Estimates, from a fitted model

Columns: ML-estimated energy of formation [eV/atom]; ML-estimated bulk modulus [gigapascals]; ML-estimated point of fusion [K]; ML-estimated Debye temperature Θ_D [kelvin]
Sr2Mn3P2O2: -1.7 70 1614 310
In0.99Ho0.01HO2: -1.6 120 1473 430
CoBr: -0.48 23 899 170
As3Au2: -0.01 80 877 190
EuI3: -1.5 17 841 120
NbPbF7: -2.9 41 739 250
Cs2NaGdH6: -0.43 20 859 220
K4Pd5Br14: -1.0 15 648 130
RhAlSe: -0.8 120 1463 320
Na3SmO3: -2.4 70 1526 420
Cs4CaBr6: -2.2 14 971 130
KPb3Br13: -0.78 13 496 110
Li0.81In1.19: -0.26 40 741 220
MgAl2Pd (#63): -0.55 100 1204 380
Sc5Ge3: -1.0 90 2257 430
Ni10Ga7: -0.40 160 1203 380
BrNaO2: -0.76 25 578 240
PbNa4Cl2O2: -1.7 29 939 260
Y2LuAu5: -0.9 100 1720 200
TaAg3: 0.23 140 1411 240
LiCaSi: -0.44 43 1309 430
Ge6Au6S: -0.03 90 757 170
Ge2OH2: -0.49 17 543 260
Sr2TeO5: -2.5 110 1945 420
RbGdH4: -0.51 27 1018 250
Y3GeAs3 (#148): -1.3 79 2004 320
ZnCl2O8 (#14): -0.38 28 475 320
SbZn2: -0.04 52 672 200
Cr2W2S7: -0.9 53 1540 290
Sn0.855Ge0.095Se: -0.42 33 913 190
LiAs3: -0.27 30 774 260
SiMg: -0.10 61 1164 510